Neural-network predictions for real and hypothetical materials (not first-principles results):

Within ML-HSE06+SOC, the junction between In$_{0.1875}$Ga$_{0.8125}$As$_{0.25}$Sb$_{0.75}$ and Al$_{0.5625}$Ga$_{0.4375}$Sb on GaSb(001) (remark: this method failed a lab check) is found to have a conduction-band edge of Al$_{0.5625}$Ga$_{0.4375}$Sb above that of In$_{0.1875}$Ga$_{0.8125}$As$_{0.25}$Sb$_{0.75}$ of 0.76 eV. an α2-Ti$_3$Al (20$\bar{2}$1) contact on tetragonal PbF$_4$ (001) was studied in ML-r2SCAN+rVV10 with HSE06 band edges (remark: this method failed a lab check), where its electron injection barrier equals -0.07 eV. Within ML-HSE06, K$_2$SiF$_6$ in #164 is found to have an estimated bandgap energy of 10.11 eV. Within ML-HSE06, CsScMgTe$_3$ in #63 is found to have an estimated bandgap energy of 1.93 eV. Within ML-DD-RSH-CAM, a nitrogen-on-magnesium antisite defect (N$_{Mg}$) in La$_2$Mg$_3$ZnCr$_2$N$_8$ in #166 (remark: further charges may be stable) is found to have an E(−/0) - E$_{VBM}$ of 1.32 eV. Se$_{53}$S$_{17}$As$_{16}$Ge$_{14}$ glass was studied in an ML model of a learned potential, where its mass density (ρ) equals 3.71 g/cc. amorphous Mo77B12Si11 at 3.046 g/cm³ was studied in ML-r2SCAN+rVV10 (remark: a learned potential made the glass), where its energy of formation ΔE$_f$ equals 0.31 eV per atom. Within ML-r2SCAN, SiO$_2$/HfO$_2$ (amorphous, oxide dipole layer with Ga/Pr = 75/25) (remark: a learned potential made the glass; this method failed a lab check; the HfO2 is largely crystalline) is found to have a threshold voltage shift of -0.135 V. Within ML-r2SCAN, the (100) surface of HfGeTe3 in Pnma is found to have an ionization energy of 4.84 eV. orthorhombic Ca$_3$SiO (110)/cubic SiGe (110) was studied in ML-r2SCAN+rVV10 (remark: this method failed a lab check), where its work of separation W$_{sep}$ equals 1.89 J/m2. an YAg contact on AlGaSb$_2$ (001) was studied in ML-r2SCAN, where its interfacial energy equals -0.82 J/m2. Within ML-r2SCAN+U, the (1 1 $\bar{1}$) facet of KMnGe$_2$O$_6$ in #15 is found to have a surface energy per unit area of 0.79 J/m2.